ML estimates for known or invented materials (not calculations).

[ML-DFT-PBEsol] Mg₃Si₂Sn (P2₁3): heat of formation = -0.01 eV/atom
[ML-r2SCAN+rVV10] Br₃₀Hf₅In₆Rb₄ (Pc): average electron effective mass = 6.2 m_e
[ML-DFT-r2SCAN] As₃LaZn₃ (F222), Zn and La on each other's sites, charge: 0: defect formation energy E_form of a closely spaced antisite pair = 2.78 eV
[ML-TASK] MgZnSi2O6 (Pbca): predicted E_gap = 6.29 eV
[ML-DFT-r2SCAN] ErHg (Pm-3m): modulus of rigidity = 31.5 GPa
[ML-r2SCAN+rVV10] R3m NiS(02-21) on I-43d Cu15Si4(110) (remark: this method failed a lab check): interface separation energy = 2.05 J/m²
[ML-DFT-r2SCAN] Ag₃STe₂ (Immm), (103) face: WF = 5.13 eV
[ML-DFT-r2SCAN] AlNiV₂ (P4/mmm): modulus of rigidity = 71 GPa